{"formula": "stack with a mixed oxide of vanadium (75%) and technetium (25%) between amorphous SiO₂ and amorphous HfO₂", "xc": "ML-r2SCAN", "remark": "a learned potential made the glass; this method failed a lab check; the HfO2 is largely crystalline", "threshold voltage shift [V]": -0.234}
{"formula": "amorphous SiO2/HfO2 with an oxide layer of 75% Dy and 25% Nd", "xc": "ML-r2SCAN", "remark": "a learned potential made the glass; this method failed a lab check; the HfO2 is largely crystalline", "threshold voltage shift [V]": -0.440}